Ti0.0045Cd1.45In1.1Sn0.4455O4 (Fd-3m) — ML-estimated electron effective mass: 0.148 m₀